Approximate values from a learned model for known or invented materials (not simulated directly):

## monolayer PdS2 on Os(0001)
ML-r²SCAN+rVV10 results
work per unit area to rigidly separate the interface: 2.79 J/m2

## monolayer InSe/Pb (100)
ML-r²SCAN+rVV10 results
work per unit area to rigidly separate the interface: 0.30 J/m2

## monolayer MoSe₂/RuAl (110)
ML-r²SCAN+rVV10 results
work per unit area to rigidly separate the interface: 1.36 J/m2

## monolayer InSe/Ir (110)
ML-r²SCAN+rVV10 results
work per unit area to rigidly separate the interface: 2.06 J/m2

## monolayer PdS₂/Co (0001)
ML-r²SCAN+rVV10 results
work per unit area to rigidly separate the interface: 2.22 J/m2

## monolayer MoTe₂/Ag (100)
ML-r²SCAN+rVV10 results
work per unit area to rigidly separate the interface: 0.79 J/m2

## monolayer MoS₂/Ni (111)
ML-r²SCAN+rVV10 results
work per unit area to rigidly separate the interface: 1.46 J/m2

## monolayer SnS₂/Al (111)
ML-r²SCAN+rVV10 results
work per unit area to rigidly separate the interface: 6.66 J/m2